ML estimates for possibly hypothetical materials:

Calculations on Pd$_5$Si$_2$O$_{12}$ (C2/m, #12) with ML-r2SCAN meta-GGA yield a heat capacity per unit mass at constant volume and 298 K of 0.431 kJ/(kg K).
Calculations on CrVF$_7$ (C2, #5) with ML-r2SCAN+U yield a heat capacity per unit mass at constant volume and 298 K of 0.759 kJ/(kg K).
Calculations on Ca3Cu2Al2O5S2 (I4/mmm) with ML-r2SCAN meta-GGA yield a heat capacity per unit mass at constant volume and 298 K of 0.626 kJ/(kg K).
Calculations on LiAsO$_2$ (I4$_1$/amd, #141) with ML-r2SCAN meta-GGA yield a heat capacity per unit mass at constant volume and 298 K of 0.686 kJ/(kg K).
With ML-r2SCAN+U, we obtain for Ag3LaMnCrO8 (Amm2) a heat capacity per unit mass at constant volume and 298 K of 0.396 kJ/(kg K).
Calculations on trigonal IrCoF6 (P-31c, No. 163) with ML-r2SCAN+U yield a heat capacity per unit mass at constant volume and 298 K of 0.446 kJ/(kg K).
Calculations on MgZn3(P2O7)2 (P21/c) with ML-r2SCAN+U yield a heat capacity per unit mass at constant volume and 298 K of 0.628 kJ/(kg K).
Calculations on In7GaSe2S6 (P63mc) with ML-r2SCAN+rVV10 yield a heat capacity per unit mass at constant volume and 298 K of 0.304 kJ/(kg K).